These calculated values have been blurred a little, so none is exact

We ran approximate HSE06 on a hydrogen interstitial beside substitutional magnesium on the hafnium sublattice in HfZrO4 (Pc) (an ordered alloy) (remark: the host may rearrange around Mg_Hf–H_i(+2); a lower state of Mg_Hf–H_i(+2) may be missing; the host may rearrange around Mg_Hf–H_i(+1)) and found that its depth of the +2/+1 level below the CBM is 5.1 eV.

When the Sc_Ga-Ga_i complex in wurtzite GaN is calculated with approximate HSE06 (remark: Sc_Ga–Ga_i(+1) has rearranged away from the named sites; the host may rearrange around Sc_Ga–Ga_i(-1)), the +1/-1 level, VBM-referenced is 2.88 eV.